Estimates, from a fitted model

# ML-estimated enthalpy of formation ΔH_f [eV/atom]; ML-estimated shear modulus [GPa]; ML-estimated coefficient of thermal conductivity [W/(m K)]
OsSi<sub>3</sub> -0.18 110 21.4
AlNi<sub>2</sub>As -0.52 44 17.5
Cs2LiErCl6 -2.50 12 0.73
CdH<sub>4</sub>SO<sub>6</sub> -1.33 15 1.29
CdH<sub>2</sub> 0.17 14 3.70
ZrHgO3 -2.42 53 3.11
dititanium oxide -1.96 110 27.6
Br6Rb2Re -1.23 7.1 0.65